These calculated values have been blurred a little, so none is exact

alpha-Al2O3 [R-3c], C on O's site next to Zn on Al's site by approximate HSE06 (remark: C_O–Zn_Al(+3) has rearranged away from the named sites) => triple donor level (+3/+2) above E$_{v}$ 2.67 eV